A fitted model's guesses for possibly hypothetical materials (not first-principles results):

1. BaSrTe2 in C2/m: ML-r²SCAN+rVV10 distance to the next valence band 0.003 eV
2. TlCuCrF₆ in P312: ML-r2SCAN distance to the next valence band 0.234 eV
3. Zn₄GeO₆ in P3: ML-r2SCAN distance to the next valence band 0.004 eV
4. Sr₂TiThN₄ in P2/m: ML-r2SCAN distance to the next valence band 0.090 eV
5. Na₃MoO₃N in Pmn2₁: ML-r2SCAN distance to the next valence band 0.002 eV
6. ScBi3Te6 in P21/m: ML-r²SCAN+rVV10 distance to the next valence band 0.109 eV
7. SrCo₂O₄ in Fd-3m: ML-r²SCAN+U distance to the next valence band 0.006 eV
8. Al₂Sn₂Se₅ in C2/m: ML-r²SCAN+rVV10 distance to the next valence band 1.024 eV
9. C₆H₈ClNO₂ in P-1: ML-r²SCAN+rVV10 distance to the next valence band 0.061 eV
10. La₂ScNbO₇ in Imma: ML-r2SCAN distance to the next valence band 0.023 eV
11. C₁₁H₁₇BrO₅ in P2₁: ML-r²SCAN+rVV10 distance to the next valence band 0.001 eV
12. K₃(SeO₄)F in I4/mcm: ML-r2SCAN distance to the next valence band 0.001 eV
13. In(SeO₃)I in Pbca: ML-r²SCAN+rVV10 distance to the next valence band 0.001 eV
14. LiRb₂SnBr₅ in Cmc2₁: ML-r²SCAN+rVV10 distance to the next valence band 0.158 eV
15. CsCdAsCl₆ in P312: ML-r²SCAN+rVV10 distance to the next valence band 0.866 eV
16. HoBi2S4Cl in P-4: ML-r2SCAN distance to the next valence band 0.062 eV
17. NiLiSc2O4 in P-6m2: ML-r2SCAN distance to the next valence band 0.032 eV
18. Ge₇Se₁₂F₄ in P-4: ML-r²SCAN+rVV10 distance to the next valence band 0.007 eV
19. YZnAg₃SnS₆ in P6₃: ML-r²SCAN+rVV10 distance to the next valence band 0.005 eV
20. Sc₃SnP₇ in P2₁/m: ML-r2SCAN distance to the next valence band 0.030 eV
21. C₁₃SbN₂H₁₁Cl₂ in Cm: ML-r²SCAN+rVV10 distance to the next valence band 0.192 eV
22. RaS₂ in C2/c: ML-r²SCAN+rVV10 distance to the next valence band 0.036 eV
23. C8H11Cl2BPtSe in P-1: ML-r²SCAN+rVV10 distance to the next valence band 0.070 eV
24. Bi₂SeSCl₂ in Cm: ML-r²SCAN+rVV10 distance to the next valence band 0.342 eV
25. Nd₂O₂(CN₂) in P6₃/mmc: ML-r2SCAN distance to the next valence band 0.000 eV
26. Sc₂O₂Te in I4/mmm: ML-r²SCAN+rVV10 distance to the next valence band 1.448 eV
27. KScSiO₄ in P2₁/m: ML-r2SCAN distance to the next valence band 0.045 eV
28. BaZn₃CdTe₂O₁₀ in C2: ML-r2SCAN distance to the next valence band 0.543 eV
29. Fr8OBr3F3 in R-3m: ML-r²SCAN+rVV10 distance to the next valence band 0.003 eV
30. Ni₂SbRuF₁₁ in Cm: ML-r²SCAN+rVV10 distance to the next valence band 0.533 eV
31. Bi₃AsSe₃ in P2₁/m: ML-r²SCAN+rVV10 distance to the next valence band 0.084 eV
32. C₆H₅O₃Al in F-43m: ML-r²SCAN+rVV10 distance to the next valence band 0.001 eV